Machine-learning estimates for known or invented materials:

Calculations on ordered HgSe0.25S0.75 [P3_121, #152] with ML-G0W0 with spin-orbit coupling yield an estimated band gap of 2.10 eV.
Calculations on cobalt(0001) on a diamond-structured carbon(001) substrate with ML-r²SCAN+rVV10 with HSE06 band edges yield an electron barrier of 4.37 eV.
Calculations on the amorphous SiO2/HfO2 interface modified by a layer of thorium oxide with ML-r²SCAN (remark: a learned potential made the glass; this method failed a lab check; the HfO2 is largely crystalline) yield a threshold shift of -0.413 V.
Calculations on TiO2-ZrO2-HfO2 glass (molar ratio 44:35:21) with ML-r²SCAN+rVV10 (remark: a learned potential made the glass) yield a density of 5.74 g/cm³.
Calculations on AgMg2InSe4 [Pmn2_1, #31] (temperature: 300) with ML-r²SCAN yield a mean lattice thermal conductivity with one isotope of each element at 300 K by the Boltzmann equation in r2SCAN of 1.95 W/(m K).
Calculations on As42Te43S15 glass (at.%) with ML-r²SCAN+rVV10 (remark: a learned potential made the glass) yield a Young's modulus of 18.9 GPa.
Calculations on La6ZnC3Sb2 [Cmcm, #63] with ML-r²SCAN yield a shear modulus of 30.7 GPa.
Calculations on the point defect Si(Se) in zinc selenide [F-43m, #216] (growth conditions giving the lowest defect formation energy) with ML-r²SCAN+rVV10 with HSE06 band edges (remark: further charges may be stable) yield a formation energy with Fermi level in mid gap of 2.58 eV.